{"formula": "Bi₃Ca₃Rh", "sg": "R3c, rhombohedral", "xc": "ML-DFT-r2SCAN", "bulk modulus [GPa]": 45.2}